amorphous Si-Ge-O-N (cation ratio Si:Ge = 74:26, N/(N+O) = 0.52) | ML-r2SCAN+rVV10 (remark: a learned potential made the glass) | Young's modulus 146 GPa
Co2Sn3 (R-3c), (20-25) surface | ML-r2SCAN | work function 4.3 eV
LiPd2P (P4/mmm) | ML-r2SCAN | plasma energy in r2SCAN 5.7 eV
amorphous Hf48Ta30Ba16C6 oxide | ML-r2SCAN with HSE06's shift (remark: a learned potential made the glass; this method failed a lab check) | estimated Tauc gap 5.1 eV
HfScCu (C2/m), (10-1) slab | ML-r2SCAN | surface energy 1.7 J/m2
Hf3TiB2C3 (P3m1), (11-20) slab | ML-r2SCAN | surface energy 2.9 J/m2
Mg4Zn2Se3S3 (P-6) | ML-r2SCAN | mean lattice thermal conductivity with one isotope of each element at 300 K by the Boltzmann equation in r2SCAN 11 W/(m K)
Y2CoSn2 (P2/m) | ML-r2SCAN | estimated band gap 0.0 eV
Li4Ta3NbPo12 (R3), Sc_Nb | ML-HSE06 (remark: further charges may be stable) | transition level above valence band (+1/0) 0.1 eV
LaCu2Ag3S2O2 (P-1), neutral V_Cu, Cu-rich growth conditions | ML-r2SCAN+rVV10 | defect formation energy 0.2 eV
Cs2BeFe(CN)6 (Fm-3m) | ML-r2SCAN | energy of formation -0.3 eV/atom
MoTe15O48 (R-3) | ML-r2SCAN | static permittivity 16
tetragonal TiAlN2(001) [rock salt (100)] deposited on cubic CdS(111)A | ML-r2SCAN+rVV10 (remark: this method failed a lab check) | work of separation 1.2 J/m²
CePd2Br2F2 (P-42m) | ML-r2SCAN+rVV10 | estimated band gap 0.0 eV
Al4Re4NiRu (P4/mmm), (112) slab | ML-r2SCAN | work function 4.8 eV
Ga0.9375In0.0625As/GaSb on a (001) GaSb substrate | ML-HSE06 + spin-orbit coupling (remark: this method failed a lab check) | electron barrier from the first layer into the second 0.8 eV
Cr(110)–LiGaO2(010) interface | ML-r2SCAN+rVV10 with HSE06 band edges | electron barrier 1.0 eV
amorphous In0.56Ta0.44Ox | ML-r2SCAN+rVV10 (remark: a learned potential made the glass) | formation energy -2.5 eV/atom
C8H8CdN6S2 (P21/c), neutral H vacancy, H-rich | ML-r2SCAN+rVV10 | defect formation energy 2.2 eV
crystalline Zr3AlC4 electrode on Al2O3 | ML-r2SCAN (remark: a learned potential made the glass; this method failed a lab check) | effective work function 3.5 eV
amorphous Si0.54Nb0.36Ge0.1Ox | ML-r2SCAN with HSE06's shift (remark: a learned potential made the glass; this method failed a lab check) | estimated Tauc gap 4.7 eV
monolayer SnS on NbN(100) | ML-r2SCAN+rVV10 | unrelaxed work of separation 1.6 J/m²
Th2Mg3Al (R-3m) | ML-r2SCAN | estimated band gap 0.0 eV
Ta with Sb in solid solution (400 K) | ML-r2SCAN | free energy of segregation to grain boundaries -0.8 eV